Task: estimate the ML-BEEF-vdW, on RPBE's structures result for the (120) surface of Ni4SiB [Pnma].
Answer: adsorption energy ΔE_O calculated with the BEEF-vdW functional -0.6 eV

Q: What does ML-RPBE give for a (111)-oriented surface of C15 TaCr2?
A: The RPBE adsorption energy of N is -2.4 eV.

Task: estimate the ML-RPBE result for a (110)-oriented surface of tetragonal MgSnAs2 [I-42d].
Answer: E_ads of CO (RPBE) -0.4 eV

Q: What does ML-DFT (r2SCAN) give for the (100) surface of ScTi2Ga4 [I4/mmm]?
A: The F adsorption energy (r2SCAN) is -2.4 eV.

Q: What does an ML model of the study of adsorption in HSE06 (starting from r2SCAN+rVV10's structures) give for the (0001) surface of Mn3Fe12WC5 [P63/mmc]?
A: The energy of adsorption of CO from the Heyd–Scuseria–Ernzerhof (HSE06) functional is -2.0 eV.

Task: estimate the ML-DFT (r2SCAN) result for a (111)-oriented surface of Cu3Au-type VIr3.
Answer: energy of adsorption of NH3 (r²SCAN meta-GGA) -1.3 eV

Task: estimate the ML-RPBE result for a (110)-oriented surface of tetragonal Y6Sc2Mg [P42/mnm].
Answer: RPBE adsorption energy of H -1.0 eV

Q: What does an ML model of the study of adsorption in HSE06+D4 (starting from r2SCAN's structures) give for the (10-11) surface of Nb3Mo3Pd2 [R32]?
A: The HSE06-D4 adsorption energy of OH is -1.9 eV.

Q: What does an ML model of the study of adsorption in HSE06 (starting from r2SCAN's structures) give for the (331) surface of CsRb2IrH6 [Fm-3m]?
A: The energy of hydrogen adsorption with the Heyd–Scuseria–Ernzerhof (HSE06) functional is 0.2 eV.

Task: estimate the ML model of the study of adsorption in HSE06 (starting from r2SCAN's structures) result for a (100)-oriented surface of monoclinic PtBiSb [P21/c].
Answer: energy of fluorine adsorption with the Heyd–Scuseria–Ernzerhof (HSE06) functional 0.1 eV

Q: What does an ML model of the study of adsorption in HSE06 (starting from r2SCAN's structures) give for a (02-21)-oriented surface of rhombohedral LaSn2Ir9 [R-3m]?
A: The energy of sulfur adsorption with the Heyd–Scuseria–Ernzerhof (HSE06) functional is -2.5 eV.

Q: What does ML-DFT (r2SCAN) give for a (0001)-oriented surface of hexagonal SiMnZn6 [P63/mmc]?
A: The F adsorption energy (r2SCAN) is -0.9 eV.

Q: What does ML-DFT (r2SCAN) give for a (21-30)-oriented surface of hexagonal Sr6CaO7 [P63/mmc]?
A: The energy of adsorption of H2O (r²SCAN meta-GGA) is -1.1 eV.

Q: What does ML-RPBE give for a (010)-oriented surface of orthorhombic Ti4Ga2FeGe9 [Cmc21]?
A: The RPBE adsorption energy of H is 0.1 eV.

Task: estimate the ML-RPBE result for a (103)-oriented surface of tetragonal YCu2Ge2 [I4/mmm].
Answer: RPBE adsorption energy of H 0.1 eV

Task: estimate the ML model of the study of adsorption in HSE06+D4 (starting from r2SCAN's structures) result for a (101)-oriented surface of tetragonal NPt2Ga [I4/mmm].
Answer: HSE06-D4 adsorption energy of HCOO -1.5 eV

Q: What does ML-DFT (r2SCAN) give for a (001)-oriented surface of orthorhombic CaSm2O4 [Pnma]?
A: The H adsorption energy (r2SCAN) is 0.9 eV.

Q: What does ML-RPBE give for a (110)-oriented surface of orthorhombic Mn3Fe [Pmmm]?
A: The RPBE adsorption energy of N is -1.1 eV.

Q: What does ML-DFT (r2SCAN) give for a (110)-oriented surface of monoclinic Lu2Sc4SiS5 [C2/m]?
A: The S adsorption energy (r2SCAN) is -2.2 eV.

Q: What does ML-RPBE give for a (100)-oriented surface of tetragonal Cr5Ag3 [I4/mcm]?
A: The RPBE adsorption energy of H is -0.3 eV.

Q: What does ML-DFT (r2SCAN) give for the (10-10) surface of Ni3GaB [P63/mmc]?
A: The H adsorption energy (r2SCAN) is -0.5 eV.

Q: What does an ML model of the study of adsorption in HSE06+D4 (starting from r2SCAN's structures) give for the (10-1) surface of AcNbO4 [P2/c]?
A: The ΔE_ads of H (HSE06-D4) is 1.1 eV.

Task: estimate the ML model of the study of adsorption in HSE06 (starting from r2SCAN+rVV10's structures) result for the (10-1) surface of C7H6AgF3N4O3S [P21].
Answer: energy of adsorption of CO from the Heyd–Scuseria–Ernzerhof (HSE06) functional -0.2 eV

Q: What does ML-RPBE give for a (110)-oriented surface of cubic NbFePdAl [F-43m]?
A: The E_ads of NH (RPBE) is -0.9 eV.